Crystal	Functional	Remark	Formation energy [eV/atom]
a-Sr0.46Si0.4Ta0.14O1.61	ML-r2SCAN meta-GGA	a learned potential made the glass	-3.2
a-Si0.87Y0.13O1.94	ML-r2SCAN meta-GGA	a learned potential made the glass	-3.0
a-Ge0.61S0.28Si0.11	ML-r²SCAN+D3	a learned potential made the glass	-0.1
a-As0.5Se0.33S0.11Si0.06	ML-r²SCAN+D3	a learned potential made the glass	-0.1
a-Se0.42As0.31Te0.19Ga0.08	ML-r²SCAN+D3	a learned potential made the glass	-0.1
amorphous Al35Y32S33 oxide	ML-r2SCAN meta-GGA	a learned potential made the glass	-3.1
a-S0.41Te0.38Ga0.21	ML-r²SCAN+D3	a learned potential made the glass	-0.3
a-Ga0.47As0.27Si0.13Se0.13	ML-r²SCAN+D3	a learned potential made the glass	-0.4
a-Si0.6Mg0.3Sc0.1O1.65	ML-r2SCAN meta-GGA	a learned potential made the glass	-3.0
amorphous Ga54Ti46 oxynitride with 8% N	ML-r2SCAN meta-GGA	a learned potential made the glass	-2.5
amorphous Al66Mg34 oxide	ML-r2SCAN meta-GGA	a learned potential made the glass	-3.0
a-S0.32As0.29Ge0.24Sb0.15	ML-r²SCAN+D3	a learned potential made the glass	0.0
a-Si0.6La0.3Sc0.1O1.8	ML-r2SCAN meta-GGA	a learned potential made the glass	-3.3
amorphous silicon aluminum lanthanum oxynitride (Si0.75Al0.21La0.04O1.458N0.278)	ML-r2SCAN meta-GGA	a learned potential made the glass	-2.6
amorphous silicon magnesium oxynitride (Si0.61Mg0.39O0.98N0.42)	ML-r2SCAN meta-GGA	a learned potential made the glass	-2.3
a-Te0.81Sc0.19O1.91	ML-r2SCAN meta-GGA	a learned potential made the glass	-1.8
a-Sc0.44Ti0.34Si0.22O1.78	ML-r2SCAN meta-GGA	a learned potential made the glass	-3.2
amorphous aluminum tantalum yttrium oxynitride (Al0.63Ta0.33Y0.04O0.915N0.61)	ML-r2SCAN meta-GGA	a learned potential made the glass	-2.3
amorphous Sb52Ta48 oxynitride with 5% N	ML-r2SCAN meta-GGA	a learned potential made the glass	-2.2
a-Ge0.46Se0.29Te0.14Si0.11	ML-r²SCAN+D3	a learned potential made the glass	0.0
amorphous Si59Sc23Y18 oxynitride with 7% N	ML-r2SCAN meta-GGA	a learned potential made the glass	-3.1
amorphous scandium tantalum oxynitride (Sc0.67Ta0.33O0.953N0.584)	ML-r2SCAN meta-GGA	a learned potential made the glass	-2.5
amorphous As74Sr22Sc4 oxynitride with 38% N	ML-r2SCAN meta-GGA	a learned potential made the glass	-1.6
a-Al0.5La0.28Si0.22O1.61	ML-r2SCAN meta-GGA	a learned potential made the glass	-3.3